Surrogate-model predictions (not simulated directly):

When Na2NiNpO6 (P21/c) is calculated with ML-HSE, the estimated band gap is 1.7 eV.

When Ag2PSe3 (P212121) is calculated with ML-HSE, the estimated band gap is 1.9 eV.